- Zr2PtAl (Amm2), (101) surface: ML-r2SCAN surface energy 1.79 J/m2
- FeCo7 (Fm-3m), (211)-oriented surface: ML-r2SCAN surface energy 2.68 J/m2